Estimated by a model fitted to DFT

* P63/mmc Ru(10-11)/P63mc GaN(10-10) stack: ML-estimated r2SCAN+rVV10 (remark: this method failed a lab check: work of separation) work of separation 2.68 J/m2
* P63/mmc Cd(10-10)/P63/mmc Re(10-10) stack: ML-estimated r2SCAN+rVV10 work of separation 2.78 J/m2
* P63/mmc Pt2Si3(0001)/P-3m1 MgBr2(0001) stack: ML-estimated r2SCAN+rVV10 (remark: this method failed a lab check: work of separation) work of separation 0.43 J/m2
* Fm-3m SrO(100)/P4/nmm BiOI(001) stack: ML-estimated r2SCAN+rVV10 work of separation 0.32 J/m2
* Fm-3m Ir2P(111)/Pm-3m ScPt(110) stack: ML-estimated r2SCAN+rVV10 work of separation 3.47 J/m2
* P-3m1 PtSe2(0001)/I4/mmm TaNi2(110) stack: ML-estimated r2SCAN+rVV10 work of separation 1.89 J/m2
* I41/a AgTcO4(001)/I41/a CaZnF4(001) stack: ML-estimated r2SCAN+rVV10 work of separation 0.79 J/m2
* P4/mmm MnIr(110)/P63/mmc Nb2GaC(0001) stack: ML-estimated r2SCAN+rVV10 work of separation 5.25 J/m2
* P63/mmc Ti3Al(10-10)/Pnma Ca2Ge(100) stack: ML-estimated r2SCAN+rVV10 (remark: this method failed a lab check: work of separation) work of separation 1.89 J/m2
* Pnma PtGe(001)/Pm-3m K3OI(100) stack: ML-estimated r2SCAN+rVV10 (remark: this method failed a lab check: work of separation) work of separation 1.63 J/m2
* Pm-3m TmIn3(111)/P-6c2 BaTiSi3O9(0001) stack: ML-estimated r2SCAN+rVV10 (remark: this method failed a lab check: work of separation) work of separation 1.91 J/m2
* Pm-3m ScPt(111) on P-31m Ta2N(0001): ML-estimated r2SCAN+rVV10 work of separation 3.98 J/m2
* Pm-3m LuMg(111)/P6322 Ni3N(0001) stack: ML-estimated r2SCAN+rVV10 work of separation 4.06 J/m2
* P-3m1 SiTe2(0001)/Pnma Sb2S3(100) stack: ML-estimated r2SCAN+rVV10 (remark: this method failed a lab check: work of separation) work of separation 0.21 J/m2
* I4/mcm CuAl2(110)/Pm-3m Pd3Sn(111) stack: ML-estimated r2SCAN+rVV10 work of separation 3.11 J/m2
* P213 PtAl(100) on P-3m1 ZrTe2(0001): ML-estimated r2SCAN+rVV10 work of separation 0.86 J/m2
* P6/mmm YGa2(0001)/Fm-3m Cs2TeCl6(110) stack: ML-estimated r2SCAN+rVV10 (remark: this method failed a lab check: work of separation) work of separation 2.67 J/m2
* Fm-3m YP(100)/Pm-3m YZn(110) stack: ML-estimated r2SCAN+rVV10 work of separation 1.52 J/m2
* P-3m1 Ta2C(0001)/P63mc CdS(0001)A stack: ML-estimated r2SCAN+rVV10 (remark: this method failed a lab check: work of separation) work of separation 3.21 J/m2
* Pm-3m LaMg(100)/Pnma NiSi(011) stack: ML-estimated r2SCAN+rVV10 work of separation 2.92 J/m2
* P4/nmm InBi(001)/F-43m BAs(110) stack: ML-estimated r2SCAN+rVV10 (remark: this method failed a lab check: work of separation) work of separation 0.79 J/m2
* Fm-3m NaCl(100)/P21/c Ca3WO6(001) stack: ML-estimated r2SCAN+rVV10 work of separation 0.99 J/m2
* R-3m Ti5Al2C3(0001) on P63/mmc Nb2GaC(0001): ML-estimated r2SCAN+rVV10 work of separation 4.99 J/m2
* P63/mmc Ru(0001)/P4/nmm BiOCl(001) stack: ML-estimated r2SCAN+rVV10 (remark: this method failed a lab check: work of separation) work of separation 0.6 J/m2
* I4/mcm Ta5Si3(211)/Fm-3m Al(100) stack: ML-estimated r2SCAN+rVV10 work of separation 3.13 J/m2
* P63/mmc WSe2(0001)/P-3c1 Mg4Nb2O9(0001) stack: ML-estimated r2SCAN+rVV10 work of separation 0.43 J/m2
* P4/mmm CuAu(101)/P-421c Pd4S(100) stack: ML-estimated r2SCAN+rVV10 work of separation 2.91 J/m2
* AgMg(110) on TiO2(101) (anatase structure): ML-estimated r2SCAN+rVV10 (remark: this method failed a lab check: a work of adhesion's change between two substrates) work of separation 0.98 J/m2
* R-3c Al6Ge5(10-11)/R-3 CaPdF6(01-12) stack: ML-estimated r2SCAN+rVV10 work of separation 4.21 J/m2
* Pm-3m Ti3AlN(100)/Fm-3m LiF(100) stack: ML-estimated r2SCAN+rVV10 (remark: this method failed a lab check: work of separation) work of separation 1.13 J/m2
* P4/mmm TaRu(101) on I-42d AgAlTe2(110): ML-estimated r2SCAN+rVV10 (remark: this method failed a lab check: work of separation) work of separation 2.03 J/m2
* I4/mmm Cs2HgO2(101)/Pnma Sn2S3(001) stack: ML-estimated r2SCAN+rVV10 work of separation 0.25 J/m2